ML-r²SCAN+rVV10 gives tetragonal EuGe2I6 (#136) an electron effective mass of 0.4 electron masses.
ML-r²SCAN gives the interchange of one Al atom and one In atom in tetragonal InAlSb2 (#115) (charge: 0) an energy to exchange two nearby atoms of 0.0 eV.
an ML model of the study of adsorption in HSE06+D4 (starting from r²SCAN's structures) gives monoclinic K3YBi2Te6(11-1) surface (#12) an adsorption energy of S by HSE06+D4 of 0.1 eV.
ML-r²SCAN+rVV10 with HSE06 band edges predicts that Bi2GeTe4(0001) (R-3m) covered by Dy(0001) (P63/mmc) (remark: this method failed a lab check; 4f levels left out) has an electron barrier of -0.3 eV.
ML-r²SCAN gives a Pt3Pd electrode on SiO2 (remark: a learned potential made the glass; this method failed a lab check) an effective work function of 5.0 eV.
ML-r²SCAN gives hexagonal LaY2Ga6 (#191) a plasma frequency of 4.0 eV.
ML-r²SCAN+rVV10 with HSE06 band edges predicts that 1L-SnSe supported on TiSe2 (remark: this method failed a lab check) has an electron barrier of 1.5 eV.
ML-r²SCAN with HSE06 band edges predicts that v_Sc in orthorhombic Ba2YScS5 (#36) (remark: further charges may be stable) has a transition level above valence band (+1/0) of 0.9 eV.
ML-r²SCAN gives Ba3VN3 (Cmcm) (remark: without LO-TO splitting) a highest zone-center phonon of 746 cm⁻¹.
ML-r²SCAN with hybrid band edges predicts that amorphous Sc0.7In0.3O1.5 on 4H-SiC (remark: a learned potential made the glass; this method failed a lab check) has an electron barrier of -0.6 eV.
ML-HSE predicts that In_C in tetragonal Si2C (disilicon carbide) (#122) (remark: further charges may be stable) has a transition level above valence band (+1/0) of 0.6 eV.
ML-r²SCAN+rVV10 with HSE06 band edges predicts that I-42d AgInTe2(001) on F-43m AlP(110) has a valence offset (film less substrate) of 1.0 eV.
ML-r²SCAN predicts that hexagonal Ni2Nb9S6(10-10) surface (#189) has a work function of 4.1 eV.
ML-r²SCAN+rVV10 predicts that Ga(010) on Si3N4(0001) (β-silicon nitride structure) (remark: this method failed a lab check) has a work of separation of 1.4 J/m².
ML-HSE predicts that monoclinic InGaTe3 (#9) has an electronic permittivity of 9.
an ML model of a dielectric-dependent hybrid + SOC gives the interface of NaTaO3 with K0.5Na0.5Ta0.75Nb0.25O3, strained to K0.5Na0.5NbO3 (001) (remark: this method failed a lab check) a hole barrier from the first layer into the second of -0.1 eV.
ML-r²SCAN+rVV10 predicts that rhombohedral SiNCl(11-20) surface (#160) has an ionization energy of 7.2 eV.
an ML model of a dielectric-dependent hybrid + SOC gives the interface of β-Ga0.5Al1.5O3 with β-In0.5Al1.5O3, strained to β-Ga2O3 (001) (remark: this method failed a lab check) an electron barrier from the first layer into the second of -0.4 eV.
ML-r²SCAN+rVV10 predicts that Pb2Ac4SiBr8 (P3m1) has a predicted band gap of 0.8 eV.
ML-r²SCAN+rVV10 predicts that monoclinic KPr2AsPb2Au4 (#8) has a bulk modulus of 57 GPa.
ML-r²SCAN+rVV10 predicts that 1L-HfSe2 supported on ZrTe2 has a unrelaxed work of separation of 0.2 J/m².
ML-r²SCAN predicts that the (001) surface of Mg6Ge4H15Cl5 (P21) has an ionization energy of 5.8 eV.
ML-r²SCAN+rVV10 gives NbB(111) (Cmcm)/GeO2(10-11) (P3121) (remark: this method failed a lab check) a work of separation of 2.6 J/m².
ML-r²SCAN+U and HSE06 gives CdSnO3 (R3c) a static dielectric constant of 15.